Estimates from a network trained on simulations for materials that may not exist (not simulated directly).

[ML-DFT-r2SCAN] AlN(0001) contacted by TaMoN: energy per unit interface area = 0.63 J m⁻²
[ML-DFT-r2SCAN] AlGaN2(10-10) contacted by TaMoN: energy per unit interface area = 0.12 J m⁻²
[ML-DFT-r2SCAN] c-BN(110) contacted by Tl: energy per unit interface area = 3.49 J m⁻²
[ML-DFT-r2SCAN] AlN(0001) contacted by VPd3: energy per unit interface area = 1.92 J m⁻²
[ML-DFT-r2SCAN] RhSn on InAlAs2(001): energy per unit interface area = 0.88 J m⁻²
[ML-DFT-r2SCAN] SiGe(110) contacted by TaIr3: energy per unit interface area = 0.58 J m⁻²
[ML-DFT-r2SCAN] BAs(110) contacted by NiGe: energy per unit interface area = 1.42 J m⁻²
[ML-DFT-r2SCAN] ScAs on Si(001), with segregated Ga: energy per unit interface area = 1.20 J m⁻²
[ML-DFT-r2SCAN] AlGaSb2(001) contacted by HfNi2Ga: energy per unit interface area = 0.65 J m⁻²
[ML-DFT-r2SCAN] Ag3Sb on β-Ga2O3(100): energy per unit interface area = 1.14 J m⁻²
[ML-DFT-r2SCAN] AlN(000-1) contacted by Co: energy per unit interface area = 3.29 J m⁻²
[ML-DFT-r2SCAN] WNi4 on AlAs(001): energy per unit interface area = 0.92 J m⁻²
[ML-DFT-r2SCAN] 6H-SiC(0001) contacted by NbCrN: energy per unit interface area = 0.42 J m⁻²
[ML-DFT-r2SCAN] β-Ga2O3(001) contacted by YNi: energy per unit interface area = -4.31 J m⁻²
[ML-DFT-r2SCAN] c-BN(110) contacted by TaGe2: energy per unit interface area = 3.79 J m⁻²
[ML-DFT-r2SCAN] H-terminated diamond(001) contacted by RhSn2: energy per unit interface area = 0.95 J m⁻²
[ML-DFT-r2SCAN] Mo3Si on GaSb(001): energy per unit interface area = 1.53 J m⁻²
[ML-DFT-r2SCAN] InAlP2(001) contacted by Mo2N: energy per unit interface area = 0.86 J m⁻²
[ML-DFT-r2SCAN] Si(110) contacted by Hf5Si3: energy per unit interface area = 0.98 J m⁻²
[ML-DFT-r2SCAN] Si(110) contacted by RhGa: energy per unit interface area = 0.25 J m⁻²
[ML-DFT-r2SCAN] H-terminated diamond(001) contacted by NbIr: energy per unit interface area = 2.71 J m⁻²
[ML-DFT-r2SCAN] BeTe(001) contacted by Ni2In3: energy per unit interface area = 0.78 J m⁻²
[ML-DFT-r2SCAN] Ni2B on GaN(0001): energy per unit interface area = 2.04 J m⁻²
[ML-DFT-r2SCAN] SiGe(110) contacted by Ni3B: energy per unit interface area = 0.31 J m⁻²